Calculated results with some random noise added

approximate r2SCAN run on AlAs (F-43m), migration of interstitial Ti, zinc-blende, charge +1, unpaired electrons: 3 finished: migration enthalpy (in all three dimensions) = 2.09 eV
approximate r2SCAN run on hexagonal La2O3, H_i in charge state -1 finished: energy barrier for diffusion (excluding formation) (within the (0 0 1) plane) = 1.06 eV
approximate r2SCAN run on SiC (F-43m), P on the Si site paired with a Si vacancy [+1], 3C (remark: In r2SCAN the search met a form with two or more host atoms on other elements' sites, 3.4 eV under the path's top; The program warned of excitonic_instability at the lowest form or on the highest hop, so an electronic state may not be the lowest; At the highest saddle the closed shell isn't the lowest electronic state; If the spin changes on the way, to 2 unpaired electrons, the barrier in r2SCAN could be as low as 5.68 eV; If the spin changes on the way, to 2 unpaired electrons, the barrier in HSE06 could be as low as 6.40 eV) finished: migration energy (in all three dimensions) = 5.92 eV
approximate HSE06 run on InP (F-43m), interstitial La atom, q = +3, zinc-blende finished: rate-limiting migration barrier (in all three dimensions) = 0.86 eV
approximate HSE06 run on wurtzite AlN, Zr on interstitial sites, q = +4 (remark: In r2SCAN a form with the displaced host atom further from the guest, or the host further rearranged, lies up to 0.6 eV below the lowest compact form) finished: migration energy (within the (0 0 1) plane) = 1.53 eV
approximate HSE06 run on wurtzite BeO, Zr on interstitial sites carrying total charge +2 (remark: If the spin changes on the way, to 2 unpaired electrons, the barrier in r2SCAN could be as low as 1.98 eV) finished: migration barrier (within the (0 0 1) plane) = 1.62 eV
approximate HSE06 run on Y3Al5O12, Ge_i carrying total charge +4, garnet (remark: r2SCAN's barrier changed by -0.59 eV from the smaller supercell to the larger, so it may not be converged in the cell's size; In r2SCAN a form with the displaced host atom further from the guest, or the host further rearranged, lies up to 0.6 eV below the lowest compact form) finished: activation energy for migration (in all three dimensions) = 1.21 eV
approximate HSE06 run on Cu2O, P_int in the +1 charge state, cuprite (remark: At the highest saddle the closed shell isn't the lowest electronic state) finished: migration barrier (in all three dimensions) = 0.98 eV
approximate r2SCAN run on W (Im-3m), Zn(W) diffusing via V(W), bcc finished: migration barrier (in all three dimensions) = 2.11 eV
approximate r2SCAN run on CaF2 (Fm-3m), +1 state of the interstitial Br atom, fluorite-type finished: migration barrier (in all three dimensions) = 1.09 eV
approximate r2SCAN run on HfZrO4 (Pc), Co(i) [0], ordered ferroelectric, unpaired electrons: 1 finished: migration barrier (along [1 0 0]) = 1.96 eV
approximate HSE06 run on In2O3, S on interstitial sites [+2], bixbyite finished: migration barrier (in all three dimensions) = 1.55 eV
approximate r2SCAN run on HfO2 (P21/c), Ti on interstitial sites with charge +4, monoclinic finished: long-range migration barrier (along [1 0 1]) = 2.02 eV